C11H14Ag2I3NS2 (P-1) was studied in ML-r2SCAN, where its electron band mass equals 4.6 m_0.
Within ML-r2SCAN, RbBaNbO4 (Pnma) is found to have an electron band mass of 0.66 m_0.
RbLiZnCl4 (P4122) was studied in ML-r2SCAN+rVV10, where its electron band mass equals 0.49 m_0.
Within ML-r2SCAN+U, LaGeFeO5 (Pbam) is found to have an electron band mass of 10.3 m_0.
CaAgSF (Pcca) was studied in ML-r2SCAN+rVV10, where its electron band mass equals 0.44 m_0.
Sr2RhTaO6 (Fm-3m) was studied in ML-r2SCAN, where its electron band mass equals 0.47 m_0.
Within ML-r2SCAN+rVV10, RuTe7S4O28 (P1) is found to have an electron band mass of 12.5 m_0.
SrGeN2 (C2/c) was studied in ML-r2SCAN, where its electron band mass equals 0.32 m_0.